Estimates for ideal, clean interfaces

Compound & Functional & Remark & Result \\
\hline
K₂Se₃ (110) [Cmc2₁]/ScCl₃ (0001) [R-3] stack & ML-predicted r2SCAN+rVV10 & - & interface separation energy 0.17 J/m^2 \\
Rh (111)/MoB (112) & ML-predicted r2SCAN+rVV10 & this method has passed no lab check, and failed one on pairs that react & work of interfacial separation per unit area 4.74 J/m^2 \\
Ag (111)/Ti-terminated Ti₃SiC₂ (0001) & ML-predicted r2SCAN+rVV10 & this method has passed no lab check, and failed one on pairs that react & work of interfacial separation per unit area 3.31 J/m^2 \\
SnSe₂ (0001) [P-3m1]/AlAs (110) [F-43m] stack & ML-predicted r2SCAN+rVV10 & - & interface separation energy 0.41 J/m^2 \\
NbFeSb (110) [F-43m]/LuPO₄ (100) [I4₁/amd] stack & ML-predicted r2SCAN+rVV10 & - & interface separation energy 1.21 J/m^2 \\
Sr₃SiO (010) [Pnma]/Bi₁₂GeO₂₀ (100) [I23] stack & ML-predicted r2SCAN+rVV10 & - & interface separation energy 1.47 J/m^2 \\
SrZnO₂ (001) [Pnma]/HfSiO₄ (100) [I4₁/amd] stack & ML-predicted r2SCAN+rVV10 & - & interface separation energy 2.38 J/m^2 \\
TiB₂ (10-11) [P6/mmm]/TiSi₂ (001) [Fddd] stack & ML-predicted r2SCAN+rVV10 & - & interface separation energy 3.46 J/m^2 \\